Calculated results with some random noise added

{"formula": "4H-SiC", "sg": "#186", "case": "Cl_{C}-P_{C} complex", "xc": "approximate HSE06", "E_bind for neutral defects (isolated defects minus complex) [eV]": 0}
{"formula": "hexagonal BN", "case": "Mg_{B}-V_{N} complex", "xc": "approximate HSE06", "E_bind for Mg_{B} (q = -1) + V_{N} (q = -1) -> (Mg_{B}–V_{N}) (q = -2) (isolated defects minus complex) [eV]": 2.56}
{"formula": "monoclinic HfO2", "sg": "#14", "case": "Sn_{Hf}-Cu_{i} complex", "xc": "approximate HSE06", "E_bind for Fermi level at the host's own trapped hole's level (isolated defects minus complex) [eV]": 0.3}
{"formula": "zinc-blende SiGe", "sg": "#216", "case": "P_{Ge}-P_{Si} complex, alloy in an ordered configuration", "xc": "approximate HSE06", "remark": "P_Ge–P_Si(+2) can rearrange into a lower defect; P_Ge–P_Si can rearrange into a lower defect; P_Si(+1) can rearrange into a lower defect", "E_bind for P_{Ge} (q = +1) + P_{Si} (q = +1) -> (P_{Ge}–P_{Si}) (q = +2) (isolated defects minus complex) [eV]": -0.97}
{"formula": "alpha-quartz SiO2", "sg": "#154", "case": "Sn_{Si}-V_{Si} complex", "xc": "approximate HSE06", "remark": "Sn_Si–v_Si(-1) can rearrange into a lower defect; Sn_Si–v_Si can rearrange into a lower defect", "E_bind for EF = Ev + Eg/2 (isolated defects minus complex) [eV]": 2.2}
{"formula": "hexagonal La2O3", "sg": "P-3m1", "case": "vacancy of O next to a vacancy of O", "xc": "approximate HSE06", "E_bind for V_{O} (q = +1) + V_{O} (q = +1) -> (V_{O}–V_{O}) (q = +2) (isolated defects minus complex) [eV]": -0.2}
{"formula": "InGaZnO4", "sg": "#10", "case": "Al_{Ga}-Li_{Zn} complex, alloy in an ordered configuration", "xc": "approximate HSE06", "E_bind for Al_{Ga} (q = 0) + Li_{Zn} (q = 0) -> (Al_{Ga}–Li_{Zn}) (q = 0) (isolated defects minus complex) [eV]": 0.02}
{"formula": "β-Ga2O3", "case": "Cl_{O}-F_{O} complex", "xc": "approximate HSE06", "E_bind for neutral defects (isolated defects minus complex) [eV]": 0.15}
{"formula": "monoclinic ZrO2", "sg": "P21/c", "case": "Al on Zr's site next to Si on Zr's site", "xc": "approximate HSE06", "E_bind for Al_{Zr} (q = 0) + Si_{Zr} (q = 0) -> (Al_{Zr}–Si_{Zr}) (q = 0) (isolated defects minus complex) [eV]": 0.89}
{"formula": "θ-Al2O3", "sg": "C2/m", "case": "Mg on Al's site next to Mg on Al's site", "xc": "approximate HSE06", "E_bind for p-type limit, EF = Ev (isolated defects minus complex) [eV]": 0.29}
{"formula": "diamond cubic Si", "case": "Bi_{Si}-C_{i} complex", "xc": "approximate HSE06", "remark": "the host may rearrange around Bi_Si–C_i(0)", "E_bind for neutral defects (isolated defects minus complex) [eV]": 0.8}
{"formula": "wurtzite GaN", "sg": "P63mc", "case": "C on N's site next to C on N's site", "xc": "approximate HSE06", "remark": "C_N–C_N(+4) may not be converged; the host may rearrange around C_N–C_N(+4); the host may rearrange around C_N(+3)", "E_bind for p-type limit, EF = Ev (isolated defects minus complex) [eV]": 2.7}